Calculated results with some random noise added

Al on Sc's site next to a vacancy of O in bixbyite Sc2O3 was studied in approximate HSE06, where its location of ε(+1/0) above the valence band edge equals 4.21 eV.
Within approximate HSE06, Ti substituting for Zr in monoclinic ZrO2 (remark: the host may rearrange around Ti_Zr(+2)) is found to have a ε(+2/+1) referenced to the valence band edge of -0.33 eV.
Al on Hf's site next to S on O's site in monoclinic HfO2 [P21/c] was studied in approximate HSE06 (remark: Al_Hf–S_O(+7) has rearranged away from the named sites; the host may rearrange around Al_Hf–S_O(+7); Al_Hf–S_O(+7) may not be converged; the host may rearrange around Al_Hf–S_O(+5); Al_Hf–S_O(+5) may not be converged; a level of Al_Hf–S_O may be missing), where its energy of the +7/+5 transition above the valence band top equals 1.23 eV.
Within approximate HSE06, a single C atom replacing O adjacent to C at a site normally held by O in α-Al2O3 (remark: C_O–C_O(+6) may not be converged; C_O–C_O(+4) may not be converged; the host may rearrange around C_O–C_O(+4); a level of C_O–C_O may be missing) is found to have a transition level above valence band (+6/+4) of 1.06 eV.
Within approximate HSE06, Mg replacing a Ga atom paired with a Zn_Ga substitution in β-Ga2O3 is found to have a E(0/-1) − E_VBM of 1.09 eV.
A C atom occupying an O site in HfZrO4 [Pc] (an ordered alloy) was studied in approximate HSE06, where its energy of the +3/+2 transition above the valence band top equals 3.27 eV.
Within approximate HSE06, iron in place of one gallium atom paired with phosphorus substituting for nitrogen in wurtzite GaN is found to have a transition level for +1/0 relative to the VBM of 0.56 eV.
A complex of S substituting for C and an extra, interstitial O atom in 4H-SiC was studied in approximate HSE06 (remark: at or just beyond a band edge in HSE06), where its thermodynamic charge transition level (0/-1) from the valence band equals 2.69 eV.
Within approximate HSE06, a silicon atom at an interstitial site beside substitutional bismuth on the silicon sublattice in diamond cubic Si is found to have a position of the +3/+1 level above the VBM of -0.2 eV.
The nearest-neighbour configuration of Hf substituting for Y and Si at a site normally held by Y in bixbyite Y2O3 was studied in approximate HSE06, where its transition level above valence band (+3/+2) equals -0.02 eV.